Estimates for ideal, clean interfaces

compound, method, remark, ideal work of separation (W_sep) [J/m2]
cubic ScPt3(111) on top of cubic SrCl2(111), estimated r2SCAN+rVV10, this method failed a lab check: work of separation, 0.63